Surrogate-model predictions

surrogate r2SCAN+rVV10 gives cubic Li2O(111) covered by cubic CdSe(111)A a work of separation of 0.38 J/m².
surrogate r2SCAN+rVV10 gives cubic ThP(100) covered by monoclinic Pt6Si5(001) a work of separation of 2.34 J/m².
surrogate r2SCAN+rVV10 gives P63/m Ti3Se4(10-10) on Cmc21 Si2N2O(100) (remark: this method failed a lab check: work of separation) a work of separation of 1.79 J/m².
surrogate r2SCAN+rVV10 gives tetragonal TeO2(110) covered by cubic Rh(110) (remark: this method failed a lab check: work of separation) a work of separation of 1.99 J/m².
surrogate r2SCAN+rVV10 gives C2/m NbTe2(20-1) on I4/mmm HfH2(101) a work of separation of 0.93 J/m².
surrogate r2SCAN+rVV10 predicts that tetragonal Ca4As2O(101) covered by rhombohedral NaYS2(0001) has a work of separation of 0.88 J/m².
surrogate r2SCAN+rVV10 gives I4/mcm CoSn2(110) on R-3m PtCoO2(01-12) a work of separation of 1.86 J/m².
surrogate r2SCAN+rVV10 gives cubic Au(111) covered by cubic PmPo(100) a work of separation of 1.75 J/m².
surrogate r2SCAN+rVV10 gives the zinc blende-type BN(110)–K(110) interface (remark: this method failed its lab check) a work of separation of 0.91 J/m².
surrogate r2SCAN+rVV10 gives tetragonal MgSiAs2(101) covered by tetragonal Sn(100) (remark: this method failed a lab check: work of separation) a work of separation of 0.88 J/m².
surrogate r2SCAN+rVV10 predicts that the ZnTiO3(0001)–CuZn(110) interface (remark: this method failed a lab check: a work of adhesion's change between two substrates) has a work of separation of 1.02 J/m².
surrogate r2SCAN+rVV10 gives tetragonal CuInS2(101) covered by cubic KZnF3(110) a work of separation of 0.72 J/m².
surrogate r2SCAN+rVV10 gives the ZrN(110)–Pd(001) interface (remark: this method has passed no lab check, and failed one on pairs that react) a work of separation of 4.17 J/m².
surrogate r2SCAN+rVV10 gives tetragonal V3S(101) covered by orthorhombic CrB4(001) a work of separation of 4.46 J/m².
surrogate r2SCAN+rVV10 predicts that cubic ZrN(100) covered by orthorhombic AuSn4(001) has a work of separation of 1.22 J/m².
surrogate r2SCAN+rVV10 predicts that tetragonal Hf5Te4(110) covered by trigonal NiTe2(0001) has a work of separation of 0.86 J/m².
surrogate r2SCAN+rVV10 predicts that rhombohedral KBiS2(10-14) covered by orthorhombic BaCeO3(001) has a work of separation of 0.68 J/m².
surrogate r2SCAN+rVV10 gives monoclinic MgWO4(010) covered by tetragonal HfGeO4(001) a work of separation of 1.57 J/m².
surrogate r2SCAN+rVV10 gives trigonal ZrS2(0001) covered by W(110) (Im-3m) (remark: this method failed a lab check: work of separation) a work of separation of 1.81 J/m².
surrogate r2SCAN+rVV10 gives cubic LuPd(110) covered by cubic NdS(100) a work of separation of 1.27 J/m².
surrogate r2SCAN+rVV10 predicts that orthorhombic PtSi(101) covered by cubic LuPd(110) has a work of separation of 3.04 J/m².
surrogate r2SCAN+rVV10 predicts that Fm-3m Cu(100) on I4/mcm SrS2(100) (remark: this method failed a lab check: work of separation) has a work of separation of 1.49 J/m².
surrogate r2SCAN+rVV10 gives orthorhombic BaPd(010) covered by tetragonal NbAs(001) a work of separation of 1.49 J/m².
surrogate r2SCAN+rVV10 gives monoclinic PbTi3O7(100) covered by orthorhombic Ti6Ge5(010) (remark: this method failed a lab check: work of separation) a work of separation of 1.42 J/m².
surrogate r2SCAN+rVV10 gives Pm-3m Ni3Si(110) on P4/mmm CuAu(001) a work of separation of 4.07 J/m².
surrogate r2SCAN+rVV10 predicts that hexagonal Tc(0001) covered by orthorhombic FeAl6(111) has a work of separation of 4.15 J/m².
surrogate r2SCAN+rVV10 predicts that hexagonal WB2(0001) covered by cubic YB12(111) has a work of separation of 8.62 J/m².
surrogate r2SCAN+rVV10 predicts that Fm-3m Co(100) on I41md NbP(103) has a work of separation of 3.72 J/m².
surrogate r2SCAN+rVV10 predicts that cubic NiAl(110) covered by hexagonal HfB2(10-11) has a work of separation of 3.17 J/m².
surrogate r2SCAN+rVV10 predicts that cubic Fe(111) covered by tetragonal NbPd3(101) has a work of separation of 5.27 J/m².
surrogate r2SCAN+rVV10 gives the B-terminated VB2(0001)–Zn(0001) interface (remark: this method has passed no lab check, and failed one on pairs that react) a work of separation of 1.79 J/m².
surrogate r2SCAN+rVV10 predicts that cubic SrF2(110) covered by hexagonal Ti3Al(0001) (remark: this method failed a lab check: work of separation) has a work of separation of 0.72 J/m².